Compound & Functional & Remark & Electron barrier from the first layer into the second [eV] \\
\hline
Ba$_{0.5}$Pb$_{0.5}$ZrO$_{3}$/NaTa$_{0.25}$Nb$_{0.75}$O$_{3}$ grown on BaSn$_{0.5}$Ti$_{0.5}$O$_{3}$(001) & an ML model of a dielectric-dependent hybrid + spin-orbit coupling & this method failed a lab check & -1.5 \\
NaSbO3/SrHf0.25Ti0.75O3 on KTaO3(001) & an ML model of a dielectric-dependent hybrid + spin-orbit coupling & this method failed a lab check & 1.6 \\